Machine-learning estimates, not calculations

With ML-r2SCAN+rVV10, we obtain for Nb-ended NbB2(0001) with a Pd(001) overlayer (remark: this method has passed no lab check, and failed one on pairs that react) a reversible work per unit area to separate the interface into two free surfaces of 5.79 J m⁻².